Estimated by a model fitted to DFT

ML-r2SCAN+rVV10 run on monoclinic Ni5Ge3(100)/cubic BaF2(110) interface (remark: this method failed a lab check: work of separation) finished: work of separation = 0.55 J/m²
ML-r2SCAN+rVV10 run on tetragonal In(110)/orthorhombic Ba2ZnAs2(010) interface (remark: this method failed a lab check: work of separation) finished: work of separation = 0.84 J/m²
ML-r2SCAN+rVV10 run on rhombohedral Ti2O3(0001)/cubic LaPd3(111) interface finished: work of separation = 2.04 J/m²
ML-r2SCAN+rVV10 run on orthorhombic Ag3Sn(100)/hexagonal AlB2(0001) interface finished: work of separation = 2.03 J/m²
ML-r2SCAN+rVV10 run on Pm-3n Nb3Ge(100) on R-3c NdAlO3(11-20) (remark: this method failed a lab check: work of separation) finished: work of separation = 2.16 J/m²
ML-r2SCAN+rVV10 run on tetragonal FePt(101)/tetragonal Sr3Ti2O7(001) interface (remark: this method failed a lab check: work of separation) finished: work of separation = 0.79 J/m²
ML-r2SCAN+rVV10 run on tetragonal NiF2(100)/cubic K2O(110) interface finished: work of separation = 1.3 J/m²
ML-r2SCAN+rVV10 run on hexagonal NiSb(10-10)/tetragonal MoB(001) interface finished: work of separation = 1.62 J/m²
ML-r2SCAN+rVV10 run on P63/mmc ZrNi3(0001) on P-3m1 Ag2BaS2(0001) (remark: this method failed a lab check: work of separation) finished: work of separation = 1.91 J/m²
ML-r2SCAN+rVV10 run on Pt3Sn(111) in contact with orthorhombic perovskite-type CaSnO3(001) (remark: this method failed a lab check: a work of adhesion's change between two substrates) finished: work of separation = 1.38 J/m²
ML-r2SCAN+rVV10 run on P21/m Ir4Si5(001) on F-43m ZnSe(100) (remark: this method failed a lab check: work of separation) finished: work of separation = 1.4 J/m²
ML-r2SCAN+rVV10 run on tetragonal In(001)/tetragonal Cu2ZnGeTe4(001) interface (remark: this method failed a lab check: work of separation) finished: work of separation = 0.92 J/m²
ML-r2SCAN+rVV10 run on tetragonal Ga2Te5(101)/tetragonal K2MgH4(001) interface finished: work of separation = 0.32 J/m²
ML-r2SCAN+rVV10 run on cubic Cs(110)/trigonal SrMg2N2(0001) interface (remark: this method failed a lab check: work of separation) finished: work of separation = 0.24 J/m²
ML-r2SCAN+rVV10 run on cubic Co2FeSi(111)/orthorhombic Pt3Ge2(100) interface finished: work of separation = 4.23 J/m²
ML-r2SCAN+rVV10 run on orthorhombic V2B3(010)/monoclinic MoTe2(001) interface finished: work of separation = 2.03 J/m²